Calculated results with some random noise added

Formula; Space group; Case; Theory; Remark; Result
monoclinic ZrO2; P21/c; Al on Zr's site next to Ca on Zr's site; approximate HSE06; "the host may rearrange around Al_Zr–Ca_Zr(+1); a lower state of Al_Zr–Ca_Zr(+1) may be missing; the host may rearrange around Al_Zr–Ca_Zr(0)"; donor level (0/+) above E_v 0.55 eV
tetragonal HfSiO4; I4_1/amd, no. 141; F-vacancy pair (F_O–V_O); approximate HSE06; -; transition level (+/3+) above E_v 3.11 eV
monoclinic HfO2; P21/c; Mg on Hf's site next to Sc on Hf's site; approximate HSE06; the host may rearrange around Mg_Hf–Sc_Hf(+1); donor level (0/+) above E_v 0.32 eV